Properties predicted by machine learning for real and hypothetical materials (not simulated directly).

crystal & theory & unrelaxed work of separation [J/m²] \\
\hline
single-layer ZrS2/Y(0001) interface & ML-r2SCAN+rVV10 & 3.01 \\
single-layer WS2/Rh(111) interface & ML-r2SCAN+rVV10 & 1.45 \\
single-layer PtS2/Nb2CS2 interface & ML-r2SCAN+rVV10 & 0.29 \\
single-layer PbI2/Ni(111) interface & ML-r2SCAN+rVV10 & 0.59 \\
single-layer PdS2/TaN(110) interface & ML-r2SCAN+rVV10 & 4.81 \\
single-layer SnSe2/Ru(11-20) interface & ML-r2SCAN+rVV10 & 6.39 \\
single-layer WSSe (Se side down)/PdBi2 interface & ML-r2SCAN+rVV10 & 0.33 \\
single-layer PdSe2/TiC(100) interface & ML-r2SCAN+rVV10 & 0.98 \\